# Machine-learning estimates

Mg2Ni (I4/mcm), (110) surface by ML-r²SCAN → E_vac − E_F 3.5 eV